ML-r2SCAN meta-GGA gives nitrogen in iridium at 550 K a GB segregation free energy of -1.19 eV.

ML-r2SCAN meta-GGA predicts that nitrogen in iridium at 800 K has a GB segregation free energy of -1.11 eV.

ML-r2SCAN meta-GGA predicts that chlorine in palladium at 600 K has a GB segregation free energy of -0.86 eV.

ML-r2SCAN meta-GGA predicts that Tl in an hcp Co matrix (T = 600 K) has a GB segregation free energy of -0.83 eV.

ML-r2SCAN meta-GGA predicts that mercury in rhodium at 750 K has a GB segregation free energy of -0.69 eV.

ML-r2SCAN meta-GGA predicts that hydrogen in copper at 500 K has a GB segregation free energy of -0.22 eV.

ML-r2SCAN meta-GGA predicts that Al in W at 850 K has a GB segregation free energy of -0.54 eV.

ML-r2SCAN meta-GGA gives Ir in Ti at 600 K a GB segregation free energy of -0.53 eV.

ML-r2SCAN meta-GGA gives tin in aluminum at 700 K a GB segregation free energy of -0.66 eV.

ML-r2SCAN meta-GGA predicts that As in Ni at 600 K has a GB segregation free energy of -0.63 eV.

ML-r2SCAN meta-GGA gives titanium in molybdenum at 600 K a GB segregation free energy of -0.10 eV.

ML-r2SCAN meta-GGA gives manganese in aluminum at 650 K a GB segregation free energy of -0.09 eV.

ML-r2SCAN meta-GGA gives Se in Au at 400 K a GB segregation free energy of -0.52 eV.

ML-r2SCAN meta-GGA gives bismuth in palladium at 850 K a GB segregation free energy of -0.38 eV.

ML-r2SCAN meta-GGA predicts that antimony in tantalum at 500 K has a GB segregation free energy of -0.74 eV.

ML-r2SCAN meta-GGA predicts that tantalum in aluminum at 550 K has a GB segregation free energy of -0.32 eV.

ML-r2SCAN meta-GGA predicts that manganese in copper at 500 K has a GB segregation free energy of -0.24 eV.

ML-r2SCAN meta-GGA predicts that Rh in an hcp Co matrix (T = 900 K) has a GB segregation free energy of -0.18 eV.

ML-r2SCAN meta-GGA gives potassium in cobalt at 550 K a GB segregation free energy of -1.88 eV.

ML-r2SCAN meta-GGA predicts that Sc in Al at 750 K has a GB segregation free energy of -0.36 eV.

ML-r2SCAN meta-GGA gives F in Ni at 800 K a GB segregation free energy of -1.42 eV.

ML-r2SCAN meta-GGA predicts that germanium in copper at 550 K has a GB segregation free energy of -0.39 eV.

ML-r2SCAN meta-GGA predicts that Zr in Ni at 850 K has a GB segregation free energy of -1.11 eV.

ML-r2SCAN meta-GGA predicts that tellurium in copper at 550 K has a GB segregation free energy of -0.95 eV.

ML-r2SCAN meta-GGA gives lanthanum in aluminum at 900 K a GB segregation free energy of -1.78 eV.

ML-r2SCAN meta-GGA predicts that nitrogen in nickel at 800 K has a GB segregation free energy of -0.81 eV.

ML-r2SCAN meta-GGA gives Li in Ru at 800 K a GB segregation free energy of -0.50 eV.

ML-r2SCAN meta-GGA gives La in Ni at 400 K a GB segregation free energy of -2.19 eV.

ML-r2SCAN meta-GGA gives mercury in ruthenium at 800 K a GB segregation free energy of -0.88 eV.

ML-r2SCAN meta-GGA gives indium in iridium at 900 K a GB segregation free energy of -0.77 eV.

ML-r2SCAN meta-GGA gives iodine in silver at 550 K a GB segregation free energy of -0.64 eV.

ML-r2SCAN meta-GGA gives carbon in nickel at 800 K a GB segregation free energy of -0.80 eV.